Surrogate-model predictions

Formula & Space group & Case & Theory & Remark & Result \\
\hline
monoclinic HfO2 & P21/c & complex of an In atom occupying a Hf site and Nb substituting for Hf & estimated HSE06 & shallow levels aren't counted & energy of the 0/-1 transition above the valence band top 4.02 eV \\
wurtzite GaN & - & complex of substitutional As on the N site and Fe at an interstitial site at nearest-neighbour separation & ML-predicted HSE06 & shallow levels aren't counted & transition level above valence band (+1/0) 2.67 eV \\
Si-I & - & Sc on Si's site next to interstitial F & ML-estimated HSE06 & shallow levels aren't counted & +2/+1 level, VBM-referenced 0.05 eV \\
4H-SiC & - & B_C-Na_i pair & ML-predicted HSE06 & shallow levels aren't counted & transition level above valence band (+1/0) 0.21 eV \\
zinc-blende GaAs & F-43m & La_Ga-H_i complex & estimated HSE06 & shallow levels aren't counted & thermodynamic charge transition level (+1/-1) from the valence band 0.94 eV \\
C & Fd$\bar{3}$m, cubic & pair made of hydrogen in an interstitial position and vanadium in an interstitial position & ML-predicted HSE06 & shallow levels aren't counted & transition level above valence band (0/-1) 5.25 eV \\
β-Ga2O3 & - & nearest-neighbour pair of an interstitial Na atom and one Li atom in place of a host Ga atom & ML-HSE06 & shallow levels aren't counted & 0/-1 charge-state transition energy above the VBM 1.08 eV \\
wurtzite ZnO & P63mc & one Fe atom in an interstitial position next to Na at an interstitial site & estimated HSE06 & shallow levels aren't counted & +3/+2 thermodynamic level (from VBM) 0.87 eV \\
w-AlN & - & Cl in place of one N atom beside C substituting for N & ML-estimated HSE06 & shallow levels aren't counted & ε(+1/-1) − E_V 5.23 eV \\
α-quartz SiO2 & - & F_O-Nb_Si pair & ML-HSE06 & shallow levels aren't counted & E(+2/+1) − E_VBM 3.14 eV \\
anatase TiO2 & - & substitutional sodium on the titanium sublattice paired with an extra, interstitial copper atom & ML-HSE06 & shallow levels aren't counted & location of ε(+1/-1) above the valence band edge 1.27 eV \\
baddeleyite (ZrO2) & - & one C atom in place of a host Zr atom next to interstitial F & ML-estimated HSE06 & shallow levels aren't counted & -3/-5 level relative to the VBM 5.07 eV \\
InGaZnO4 & P2/m & Fe at a site normally held by Ga paired with substitutional Ba on the Zn site at nearest-neighbour distance, an ordered alloy & ML-HSE06 & shallow levels aren't counted & ε(+1/0) − E_V 0.69 eV \\
zinc-blende ZnTe & - & Nb occupying one Zn site adjacent to O at a site normally held by Te & estimated HSE06 & shallow levels aren't counted & thermodynamic +1/0 level above the valence band 1.27 eV \\
zinc-blende InP & - & single Ca atom replacing In with substitutional Mg on the In site as its nearest neighbour & ML-HSE06 & shallow levels aren't counted & 0/-1 ionization level above the VBM 0.05 eV \\
Hf0.5Zr0.5O2 in hafnia's polar orthorhombic form, with Hf and Zr in alternate (001) planes & - & Ca on Hf's site next to Ga on Hf's site & surrogate HSE06 & shallow levels aren't counted & E(-1/-3) − E_VBM 1.62 eV \\
α-Al2O3 & R-3c & Sr in place of one Al atom paired with Ta in place of one Al atom & ML-predicted HSE06 & shallow levels aren't counted & 0/-1 ionization level above the VBM 6.31 eV \\
hafnon, HfSiO4 & - & nearest-neighbour configuration of S on the O sublattice and the Ti_Hf substitutional defect & estimated HSE06 & shallow levels aren't counted & position of the +4/+2 level above the VBM 0.95 eV \\
beta-silicon nitride & P63/m, #176 & O dopant on a N site next to an interstitial vanadium atom & estimated HSE & shallow levels aren't counted & E(+1/0) - E_VBM 3.09 eV \\